We used a machine-learned model to estimate what the named method would give for every value below; these are not calculations or measurements. Some random noise has been added.

Based on ML-predicted HSE06, the binding energy (energy released when two neutral defects form a neutral pair) for a pair of adjacent defects in cuprite Cu2O comprising one B atom in an interstitial position and one Na atom in place of a host Cu atom is estimated at about 1.2 eV.
The segregation energy (minimum dopant energy over interface sites minus its energy within the semiconductor) for an extra Pd atom between lattice sites at the SiGe(110) face beneath a layer of TiSi (remark: an idealized interface), according to ML-predicted r2SCAN, is -1.8 eV.
Turning to the Nb_i defect at the interface of Hf5Ge3 on Ge(111) (remark: an idealized interface), the ML-predicted r2SCAN bulk-to-interface transfer energy (dopant energy at the best interface site minus that in the semiconductor) amounts to -3.04 eV.
Going by ML-predicted HSE06, the binding energy for a single Zn interstitial and the F-on-Si substitution side by side in SiGe, ordered as zinc blende (the real alloy is random) (remark: all defects neutral) should be 3.4 eV.
Evaluating the complex binding energy (sum of the two neutral formation energies minus that of the neutral pair) for the nearest-neighbour configuration of the Sb-on-Ge substitution and Cu substituting for Ge in germanium with ML-predicted HSE06 gives 1.2 eV.
Property: vacancy-dopant cluster binding energy (amount by which the neutral cluster lies below all its isolated neutral parts); system: a vacancy with one P and one Al on neighbouring lattice sites in silicon; ML-predicted HSE06 value: 3.32 eV.
Question: For a defect pair in Si with a substitutional vanadium atom next to Fe at a site normally held by Si, what is the defect-pair binding energy (all species neutral, positive for attraction) in ML-predicted HSE06? Answer: 2.92 eV.
If ML-predicted r2SCAN is used for Te on a host lattice site where YCu5 meets Si(001) (remark: an idealized interface), the resulting best-site segregation energy is -2.06 eV.
The ML-predicted HSE06 result for the pair binding energy (energy of the isolated neutral defects minus that of the neutral pair) of a single vacancy directly beside substitutional Zr in Si is 3.27 eV.
Property: film-substrate work of separation (including relaxation, with the impurity remaining on the surface where it is more stable); system: Ag(001) on rutile-type MgF2(100) with an amount of Zr equivalent to 1 ML where the two meet (remark: this method failed a lab check: a work of adhesion's change between two substrates); ML-predicted r2SCAN+rVV10 value: about 1.13 J/m2.
Within ML-predicted HSE06, the defect binding energy (pair and separate parts all uncharged, positive means bound) for a vacant Si site in hafnon, HfSiO4 after capturing one Cu atom in an interstitial position comes to about 8.5 eV.
